Surrogate-model predictions for known or invented materials (not simulated directly):

PdZr (P63/mmc), Pd and Zr on each other's sites, charge: 0 by ML-r2SCAN meta-GGA => antisite pair formation energy (nearby sites) 2.12 eV
KInCl2F2 (P4/mmm, No. 123) by ML-r²SCAN0 => predicted energy gap 6.56 eV
CeNbOSe2 (C2/m, No. 12) by ML-r2SCAN meta-GGA => formation energy per atom -2.19 eV/atom
a-As–Sb–Se–S (36 at.% As, 12 at.% Sb, 11 at.% Se and 41 at.% S) by ML-HSE06 hybrid DFT (remark: a learned potential made the glass) => predicted E_g excluding tail states 2.29 eV
film of VNi3 on InAlAs2(001) by ML-r²SCAN with HSE06 band edges (remark: this method failed a lab check) => Φ_Bn 0.62 eV
LaVN3 (P1) by ML-r2SCAN meta-GGA (remark: without LO-TO splitting) => top zone-centre optical mode 968 cm-1
Ti3CN2 (C2/c) by ML-r2SCAN meta-GGA => formation energy per atom -1.66 eV/atom
LuMnBO5 (P21/c) by ML-r2SCAN meta-GGA => r2SCAN-BTE orientationally averaged lattice thermal conductivity at room temperature in the isotopically pure limit 9.8 W/mK